Compound; Symmetry; Functional; Imaginary part of the interband dielectric function at 0.5 eV
dysprosium thallium carbide (Dy3TlC); Pm-3m; ML-r2SCAN; 21
intermetallic SrCuIn3; Pmn21; ML-r²SCAN+rVV10; 51
Hf2MgZn4In6Sn2; C2/m; ML-r2SCAN; 102
intermetallic LaY2Pt2; I4/mmm; ML-r2SCAN; 57
La4Y6Zn8Ni4Rh3; P4/mmm; ML-r2SCAN; 91
intermetallic Ag3In2Ga5; C2/c; ML-r2SCAN; 159
TiMnCo2Ir2Pd2; P-4m2; ML-r2SCAN; 59
strontium osmium gold germanide (Sr2Os3AuGe4); P-4m2; ML-r2SCAN; 50
vanadium antimonide (VSb2); Fd-3m; ML-r2SCAN; 35
copper aluminum silicide (Cu9Al3Si); P-43m; ML-r2SCAN; 76
Zr9Ti3Cr2Sn4H20; P-3m1; ML-r2SCAN; 49
calcium bismuth sulfide (CaBi6S4); P-3m1; ML-r²SCAN+rVV10; 15
Ra2Hf6Sc3Zn10In4Au3; Pm; ML-r2SCAN; 47
copper ruthenium telluride (Cu6RuTe2); P-62m; ML-r2SCAN; 37
strontium nickel germanide (Sr2NiGe3); Fmmm; ML-r2SCAN; 31
intermetallic Sc2RuGa; P4/mmm; ML-r2SCAN; 16
intermetallic CaZn2; P63/mmc; ML-r2SCAN; 74
intermetallic Co3ZnAl4; P4/mmm; ML-r2SCAN; 41
Ba7As2Pt3Au7; Pnma; ML-r2SCAN; 26
SrSc12GaMo9Se; P1; ML-r2SCAN; 68
intermetallic Mg4Au3Pt; P4/mmm; ML-r2SCAN; 67
Ti3TaC2P2; R-3m; ML-r2SCAN; 42
Sc9Zn6In12Ag23; C2221; ML-r2SCAN; 91
intermetallic CuMg2; Fd-3m; ML-r2SCAN; 82
intermetallic Pd8Zn2Sr; C2/m; ML-r2SCAN; 67
titanium tin oxide (Ti8SnO3); C2/m; ML-r2SCAN; 53
barium thorium zinc germanide (BaThZnGe); F-43m; ML-r2SCAN; 45
intermetallic Zr2Al3; Cmmm; ML-r2SCAN; 48
tungsten chromium gallium carbide (WCr3Ga2C2); P63/mmc; ML-r2SCAN; 42
Pr2La6Al19; F-43m; ML-r2SCAN; 87
Ba2AgNZn; P21/m; ML-r2SCAN; 31
intermetallic La3HfSnPt; R-3m; ML-r2SCAN; 53